Estimates for ideal, clean interfaces

With ML-predicted r2SCAN+rVV10, we obtain for the hexagonal TaSi2(10-11)/cubic Co2FeAl(111) interface an interfacial work of separation of 4.88 J/m2.
Calculations on the rhombohedral Ca2Pt3O8(0001)/hexagonal MoTe2(0001) interface with ML-predicted r2SCAN+rVV10 yield an interfacial work of separation of 0.45 J/m2.
Calculations on the rhombohedral Al6Ge5(10-11)/monoclinic Nb2O5(100) interface with ML-predicted r2SCAN+rVV10 yield an interfacial work of separation of 1.37 J/m2.
Calculations on the rhombohedral NiS(10-11)/orthorhombic BaGeO3(001) interface with ML-predicted r2SCAN+rVV10 (remark: this method failed a lab check: work of separation) yield an interfacial work of separation of 0.84 J/m2.
Calculations on I4/mcm Ir3Si(001) on P-43m Cu3VS4(110) with ML-predicted r2SCAN+rVV10 (remark: this method failed a lab check: work of separation) yield an interfacial work of separation of 1.86 J/m2.
Calculations on Fm-3m RbH(100) on P63/mmc LaSeF(10-10) with ML-predicted r2SCAN+rVV10 yield an interfacial work of separation of 0.52 J/m2.
Calculations on the hexagonal ZrNi3(10-10)/hexagonal HfB2(11-20) interface with ML-predicted r2SCAN+rVV10 yield an interfacial work of separation of 4.91 J/m2.
With ML-predicted r2SCAN+rVV10, we obtain for the cubic Co2FeAl(110)/orthorhombic Ba2ZnAs2(010) interface (remark: this method failed a lab check: work of separation) an interfacial work of separation of 1.17 J/m2.